# ML estimates for real and hypothetical materials

1. Y4BSbS9 (Aea2): ML-DFT (r2SCAN) hole mass (along c) 6 m_e
2. Fr2RbTl2AuBr11 (P2): ML-r2SCAN+rVV10 hole mass (along c) 4 m_e
3. Hg2Al4SnSiAs8 (C2): ML-r2SCAN+rVV10 hole mass (along c) 0.6 m_e
4. Sr2Ca4Mg3Mo3O18 (R3): ML-DFT (r2SCAN) hole mass (along c) 4 m_e
5. HgScBr4 (R-3m): ML-r2SCAN+U+rVV10 hole mass (along c) 3 m_e
6. K3Rb9Sr8Pa4Se24 (P2_1): ML-r2SCAN+rVV10 hole mass (along c) 8 m_e
7. BaNiTeO6 (P312): ML-DFT (r2SCAN) hole mass (along c) 8 m_e
8. AgMnRhCl6 (P-31c): ML-DFT (r2SCAN) hole mass (along c) 2.3 m_e
9. Ce6PtSi2S14 (Pccn): ML-DFT (r2SCAN) hole mass (along c) 24 m_e
10. Rb2Ga2Ir2O7 (P4_2/n): ML-DFT (r2SCAN) hole mass (along c) 1.8 m_e
11. Na3Ca3Sb2As (P-62m): ML-r2SCAN+rVV10 hole mass (along c) 0.18 m_e
12. Te2PdC14Cl4F12 (C2/c): ML-r2SCAN+rVV10 hole mass (along c) 2.7 m_e
13. ZnMnCr2O6 (R3): ML-r2SCAN+U hole mass (along c) 5 m_e
14. KCoO2 (P6_3/mmc): ML-r2SCAN+U hole mass (along c) 6 m_e
15. NH4HTiO3 (Pccn): ML-r2SCAN+rVV10 hole mass (along c) 5 m_e
16. NbCdIrWO8 (P21): ML-DFT (r2SCAN) hole mass (along c) 4 m_e